# A fitted model's guesses for possibly hypothetical materials

ML-r²SCAN+rVV10 predicts that the Bi2TeO6(010)/RuO2(110) interface (remark: this method failed a lab check) has an interface separation energy of 1.69 J/m2.
ML-r²SCAN+rVV10 predicts that the VB(010)/Rh2Pt(10-10) (P-62m) interface (remark: this method failed a lab check) has an interface separation energy of 5.77 J/m2.
ML-r²SCAN+rVV10 predicts that the InGaN2(100) [wurtzite (11-20)]/WS2(0001) interface (remark: this method failed a lab check) has an interface separation energy of 0.48 J/m2.
ML-r²SCAN+rVV10 gives the BaS(100)/Y2Ti2O7(100) interface (remark: this method failed a lab check) an interface separation energy of 0.78 J/m2.
ML-r²SCAN+rVV10 gives the Na(111)/TaAs(101) interface (remark: this method failed a lab check) an interface separation energy of 1.50 J/m2.
ML-r²SCAN+rVV10 predicts that Fm-3m TaN(100) on P63/mmc Ti3Al(0001) (remark: this method failed a lab check) has an interface separation energy of 3.83 J/m2.
ML-r²SCAN+rVV10 gives the NiSb2(101)/MoP2(010) interface (remark: this method failed a lab check) an interface separation energy of 1.22 J/m2.
ML-r²SCAN+rVV10 predicts that the RbPrSe2(0001)/KErTe2(10-14) interface (remark: this method failed a lab check) has an interface separation energy of 0.19 J/m2.
ML-r²SCAN+rVV10 gives the BaZnO2(01-12)/cubic C(111) interface (remark: this method failed a lab check) an interface separation energy of 2.87 J/m2.
ML-r²SCAN+rVV10 gives the NiSb(10-11)/CuBr(110) interface (remark: this method failed a lab check) an interface separation energy of 1.00 J/m2.
ML-r²SCAN+rVV10 predicts that I-4 Cu2ZnSnSe4(100) on P63/mmc MgMoN2(10-10) (remark: this method failed a lab check) has an interface separation energy of 1.10 J/m2.
ML-r²SCAN+rVV10 gives the NiSb(10-10)/Nb2O5(111) interface (remark: this method failed a lab check) an interface separation energy of 0.41 J/m2.
ML-r²SCAN+rVV10 gives the Ni3C(11-23)/LiCl(100) interface (remark: this method failed a lab check) an interface separation energy of 0.60 J/m2.
ML-r²SCAN+rVV10 predicts that the monoclinic Al2O3(100)/Tl2PtCl6(110) interface (remark: this method failed a lab check) has an interface separation energy of 0.27 J/m2.
ML-r²SCAN+rVV10 predicts that the Sb2Se3(100)/Sb(0001) interface (remark: this method failed a lab check) has an interface separation energy of 0.31 J/m2.
ML-r²SCAN+rVV10 predicts that the LiZn(111)/trigonal GeO2(10-11) interface (remark: this method failed a lab check) has an interface separation energy of 2.54 J/m2.